Zn<sub>0.875</sub>Mg<sub>0.125</sub>O–Ga<sub>0.6875</sub>Al<sub>0.3125</sub>N heterointerface on a (10−10) Al<sub>0.1875</sub>Ga<sub>0.8125</sub>N substrate by ML-HSE06 + SOC (remark: this method failed a lab check) => conduction band offset ΔE<sub>c</sub> (positive if lower in Mg<sub>0.125</sub>Zn<sub>0.875</sub>O) 0.53 eV
triclinic CdAu<sub>2</sub>SrSeS<sub>3</sub> in P1, No. 1 by ML-r²SCAN+rVV10 => bulk elastic modulus 39.4 GPa
monoclinic PuRb<sub>2</sub>O<sub>2</sub>Cl<sub>4</sub> in C2/m, No. 12, at 300 K by ML-r²SCAN+U => isotopically pure lattice thermal conductivity 0.55 W/(m·K)
monoclinic AlIn<sub>2</sub>AsS<sub>3</sub> in Cm, No. 8, substitutional antimony on the sulfur site by ML-HSE06 (remark: further charges may be stable) => charge-state transition level (-1/0) referenced to the VBM 0.83 eV
monoclinic SiAsSe in C2/m, No. 12 by ML-HSE06 => predicted E<sub>gap</sub> 1.59 eV
antifluorite Na<sub>2</sub>Te (111)/β-In<sub>2</sub>S<sub>3</sub> (001) by ML-r²SCAN+rVV10 with HSE06 band edges => valence band offset ΔE<sub>v</sub> (positive if lower in In<sub>2</sub>S<sub>3</sub>) 0.72 eV
monoclinic Zr<sub>2</sub>Ir<sub>2</sub>BiSb (zirconium iridium bismuth antimonide) in Pm, No. 6 by ML-r2SCAN => conduction-band effective mass 0.242 m₀
trigonal barium metaantimonate in P-31m, No. 162, (11-22) surface by ML-r²SCAN+rVV10 => specific surface energy 1.07 J/m^2
monoclinic Gd<sub>2</sub>W<sub>3</sub>Se<sub>12</sub> (gadolinium tungsten selenide) in C2/c, No. 15 by ML-r2SCAN => heat of formation -0.86 eV/atom
orthorhombic LaPtIr<sub>2</sub>O<sub>6</sub> (lanthanum platinum iridium oxide) in Cmmm, No. 65 by ML-r2SCAN => G-modulus 66 GPa
orthorhombic intermetallic La<sub>2</sub>Ni<sub>2</sub>Zn<sub>15</sub> in Cmcm, No. 63 by ML-r2SCAN => G-modulus 44.8 GPa
Mn2GaCo3Se8 in R-3m, at 300 K by ML-r2SCAN => isotopically pure lattice thermal conductivity 7.3 W/(m·K)
amorphous P2Hf2O9 on GaN by ML-r²SCAN with hybrid band edges (remark: a learned potential made the glass; this method failed a lab check) => electron barrier height 3.38 eV
orthorhombic Ga<sub>2</sub>AlP<sub>3</sub> (gallium aluminum phosphide) in Pmn2<sub>1</sub>, No. 31, (110) surface by an ML model of the study of adsorption in HSE06 (starting from r²SCAN+rVV10's structures) => DFT-HSE06 adsorption energy of atomic oxygen 0.65 eV
tetragonal CuMnAs (100) on top of cubic SrMg (100) by ML-r²SCAN+rVV10 (remark: this method failed a lab check) => work of separation 2.06 J/m^2
β-Al<sub>0.5</sub>In<sub>0.25</sub>Ga<sub>1.25</sub>O<sub>3</sub>–β-Ga<sub>1.5</sub>Al<sub>0.5</sub>O<sub>3</sub> heterointerface on a (−201) β-Al<sub>0.75</sub>Ga<sub>1.25</sub>O<sub>3</sub> substrate by an ML model of a dielectric-dependent hybrid + SOC (remark: this method failed a lab check) => conduction band offset ΔE<sub>c</sub> (positive if lower in β-Al<sub>0.5</sub>In<sub>0.25</sub>Ga<sub>1.25</sub>O<sub>3</sub>) 0.12 eV